crystal; theory; remark; valence offset (film less substrate) [eV]
SiC(110) (F-43m)/hexagonal CdS(10-10); ML-r2SCAN+rVV10 with HSE06 band edges; -; 0.17
hexagonal BeO(11-20)/hexagonal K3As(0001); ML-r2SCAN+rVV10 with HSE06 band edges; -; -6.06
hexagonal CdS(10-10)/sulvanite-type Cu3TaTe4(110); ML-r2SCAN+rVV10 with HSE06 band edges; -; -1.33
C2/m Al2O3(100) on I-42m Cu2CdSiTe4(103); ML-r2SCAN+rVV10 with HSE06 band edges; -; -3.38
trigonal ZrS2(0001)/orthorhombic Ta3N5(001); ML-r2SCAN+rVV10 with HSE06 band edges; -; -1.16
chalcopyrite MgGeP2(100)/cubic Ge(111); ML-r2SCAN+rVV10 with HSE06 band edges; -; -1.02
orthorhombic Mg2SiO4(101)/orthorhombic AgCu2PS4(010); ML-r2SCAN+rVV10 with HSE06 band edges; -; -1.60
P-3m1 La2O3(0001) on F-43m HfPdSn(110); ML-r2SCAN+rVV10 with HSE06 band edges; -; -3.54
cubic BP(110)/trigonal InSiTe3(0001); ML-r2SCAN+rVV10 with HSE06 band edges; -; -0.29
Pbcn CaNb2O6(100) on P42/nmc ZrO2(100); ML-r2SCAN+rVV10 with HSE06 band edges; -; -0.33
Pnma YCuS2(100) on R-3m CuCrO2(1-102); ML-r2SCAN+rVV10 with HSE06 band edges; -; 0.29
I4/mmm Ca2ZnN2(001) on Immm Rb2PtS2(001); ML-r2SCAN+rVV10 with HSE06 band edges; -; 1.05
monoclinic HfO2(11-1)/fluorite CaF2(110); ML-r2SCAN+rVV10 with HSE06 band edges; -; 2.91
tetragonal AlInAs2(100) [zincblende (110)]/trigonal CaMg2As2(0001); ML-r2SCAN+rVV10 with HSE06 band edges; -; 0.01
hexagonal In2Se3(10-10)/cubic ZnSe(100); ML-r2SCAN+rVV10 with HSE06 band edges; -; -0.20
P-3m1 Sm2O2S(01-11) on P21/m V2O5(001); ML-r2SCAN+rVV10 with HSE06 band edges; 4f levels left out; 2.35